## Ru(0001) on MgF2(101) (rutile structure)
ML-r2SCAN+rVV10 with HSE06 band edges results
n-type barrier height: 3.40 eV